At the ML-r²SCAN+rVV10 with HSE06 band edges level, Se on Te's site in Si2SeTe3 in Cm (remark: further charges may be stable) shows a transition level ε(+1/0) measured from the VBM of 0.01 eV.